{"compound": "Ta3Ga", "space_group": "Pm-3n, no. 223", "method": "ML-r2SCAN meta-GGA", "interband ε2 (2 eV)": 26.8}